# Learned estimates of DFT results

Sn<sub>3</sub>N<sub>4</sub> (tin(IV) nitride) (No. 227), hydrogen interstitial (H<sub>i</sub>) by ML-HSE06 (remark: further charges may be stable) → (+/0) CTL above the VBM 1.61 eV
columbite-type zinc metavanadate, hydrogen interstitial (H<sub>i</sub>) by ML-r2SCAN with HSE06 band edges (remark: further charges may be stable) → (+/0) CTL above the VBM 2.56 eV
O (oxygen) (No. 58), substitutional silicon (Si<sub>O</sub>) by ML-r2SCAN with HSE06 band edges (remark: further charges may be stable) → (+/0) CTL above the VBM 1.94 eV
Ba<sub>2</sub>(NO<sub>3</sub>)(OH)<sub>3</sub> (No. 189), lanthanum atom occupying a barium lattice site (La<sub>Ba</sub>) by ML-HSE06 (remark: further charges may be stable) → (+/0) CTL above the VBM 3.83 eV